Approximate values from a learned model (not first-principles results)

Compound	Space group	System	Method	Surface energy σ [J m⁻²]
AgInSe2	I-42d	(102) surface	ML-r²SCAN+rVV10	0.47
Sc2Si2S7	C2	(021) surface	ML-r²SCAN	0.37